{"compound": "C₅H₁₁Cl₂NO₂PtCr", "space_group": "P1, no. 1", "method": "ML-r²SCAN with spin–orbit coupling", "spin splitting ΔCB [meV]": 2.2}
{"compound": "GeZr(AsO4)2", "space_group": "C2/m", "method": "ML-r²SCAN with spin–orbit coupling", "spin splitting ΔCB [meV]": 0.0}
{"compound": "F₁₈Ir₃K₂NaRb₆", "space_group": "P1̄, no. 2", "method": "ML-r²SCAN with spin–orbit coupling", "spin splitting ΔCB [meV]": 0.0}
{"compound": "GaRhS₃", "space_group": "P2₁/m, no. 11", "method": "ML-r²SCAN with spin–orbit coupling", "spin splitting ΔCB [meV]": 0.0}
{"compound": "CaZnZrO4", "space_group": "Imma", "method": "ML-r²SCAN with spin–orbit coupling", "spin splitting ΔCB [meV]": 0.0}
{"compound": "Zr9Bi4H14S6N2O8", "space_group": "P-1", "method": "ML-r²SCAN with spin–orbit coupling", "spin splitting ΔCB [meV]": 0.0}
{"compound": "Cs₃Mg₂O₆Pa", "space_group": "P3̄m1, no. 164", "method": "ML-r²SCAN with spin–orbit coupling", "spin splitting ΔCB [meV]": 0.0}
{"compound": "F₁₀La₃Rb", "space_group": "Fm3̄m, no. 225", "method": "ML-r²SCAN with spin–orbit coupling", "spin splitting ΔCB [meV]": 0.0}
{"compound": "C11H8FPO", "space_group": "P-1", "method": "ML-r²SCAN with spin–orbit coupling", "spin splitting ΔCB [meV]": 0.0}
{"compound": "K₂MoO₄", "space_group": "Pnma, no. 62", "method": "ML-r²SCAN with spin–orbit coupling", "spin splitting ΔCB [meV]": 0.0}
{"compound": "Ba₂Ca₃O₉Ra₄", "space_group": "Pmm2, no. 25", "method": "ML-r²SCAN with spin–orbit coupling", "spin splitting ΔCB [meV]": 0.0}
{"compound": "Ga₇Te₁₀", "space_group": "R32, no. 155", "method": "ML-r²SCAN with spin–orbit coupling", "spin splitting ΔCB [meV]": 27.2}